# Surrogate-model predictions (not first-principles results)

We ran ML-DFT (r2SCAN) on MgSc2S4 in Fd-3m, #227 (remark: without LO-TO splitting) and found that its highest-frequency Γ mode without LO–TO splitting is 378 cm-1.
We ran ML-r2SCANh on BaCd(SeO4)2 in R-3, #148 (remark: without LO-TO splitting) and found that its highest-frequency Γ mode without LO–TO splitting is 916 cm-1.
When YGe in Cmcm, #63 is calculated with ML-DFT (r2SCAN) (remark: without LO-TO splitting), the highest-frequency Γ mode without LO–TO splitting is 207 cm-1.
We ran ML-DFT (r2SCAN) on Cs2LiAsO4 in P21/m, #11 (remark: without LO-TO splitting) and found that its highest-frequency Γ mode without LO–TO splitting is 844 cm-1.
When CrGeMnO6 in P42nm is calculated with ML-r2SCAN+U (remark: without LO-TO splitting), the highest-frequency Γ mode without LO–TO splitting is 796 cm-1.
We ran ML-r2SCANh on PbIn3O6 in R-3, #148 (remark: without LO-TO splitting) and found that its highest-frequency Γ mode without LO–TO splitting is 592 cm-1.
When Ba35ZnO36 in P6122, #178 is calculated with ML-DFT (r2SCAN) (remark: without LO-TO splitting), the highest-frequency Γ mode without LO–TO splitting is 462 cm-1.
We ran ML-r2SCAN+rVV10 on K5TeSe2 in I4/m, #87 (remark: without LO-TO splitting) and found that its highest-frequency Γ mode without LO–TO splitting is 188 cm-1.
We ran ML-r2SCAN+rVV10 on RbAcSnS4 in P21/m (remark: without LO-TO splitting) and found that its highest-frequency Γ mode without LO–TO splitting is 388 cm-1.
We ran ML-hybrid DFT (HSE06) on Ba3CaCeHf3O12 in P4/mmm, #123 (remark: without LO-TO splitting) and found that its highest-frequency Γ mode without LO–TO splitting is 801 cm-1.
We ran ML-r2SCAN+U on CuSbCr4Te8 in Fmmm, #69 (remark: without LO-TO splitting) and found that its highest-frequency Γ mode without LO–TO splitting is 232 cm-1.
When Mg6Ni4Ge9Pb6O40 in I41/a, #88 is calculated with ML-r2SCAN+U (remark: without LO-TO splitting), the highest-frequency Γ mode without LO–TO splitting is 798 cm-1.
When Hg4ZrTi3Si4O20 in P-1, #2 is calculated with ML-PBE0 (remark: without LO-TO splitting), the highest-frequency Γ mode without LO–TO splitting is 1042 cm-1.
When Ba2Al2Se5 in Pbca, #61 is calculated with ML-DFT (r2SCAN) (remark: without LO-TO splitting), the highest-frequency Γ mode without LO–TO splitting is 432 cm-1.
We ran ML-DFT (r2SCAN) on MgRu2(P2O7)2 in P-1, #2 (remark: without LO-TO splitting) and found that its highest-frequency Γ mode without LO–TO splitting is 1208 cm-1.
When ZrTaSbO7 in C2/c is calculated with ML-r2SCAN+rVV10 (remark: without LO-TO splitting), the highest-frequency Γ mode without LO–TO splitting is 885 cm-1.
We ran ML-r2SCAN+U on NiInAlO4 in P2221 (remark: without LO-TO splitting) and found that its highest-frequency Γ mode without LO–TO splitting is 740 cm-1.
We ran ML-DFT (r2SCAN) on Ba6Sc2Al4O15 in P2/c, #13 (remark: without LO-TO splitting) and found that its highest-frequency Γ mode without LO–TO splitting is 876 cm-1.
When LaAu(AsO3)2 in C2/c is calculated with ML-DFT (r2SCAN) (remark: without LO-TO splitting), the highest-frequency Γ mode without LO–TO splitting is 872 cm-1.
We ran ML-DFT (r2SCAN) on Li2CaB3F13 in I-4m2, #119 (remark: without LO-TO splitting) and found that its highest-frequency Γ mode without LO–TO splitting is 1122 cm-1.
We ran ML-r2SCAN+rVV10 on Ga2SbP in P-4m2 (remark: without LO-TO splitting) and found that its highest-frequency Γ mode without LO–TO splitting is 328 cm-1.
We ran ML-hybrid DFT (HSE06) on YNbO4 in P2/c, #13 (remark: without LO-TO splitting) and found that its highest-frequency Γ mode without LO–TO splitting is 818 cm-1.
We ran ML-r2SCAN+rVV10 on Rb2TlSb in P21/m (remark: without LO-TO splitting) and found that its highest-frequency Γ mode without LO–TO splitting is 137 cm-1.
We ran ML-hybrid DFT (HSE06) on FeAs2 in Pnnm (remark: without LO-TO splitting) and found that its highest-frequency Γ mode without LO–TO splitting is 350 cm-1.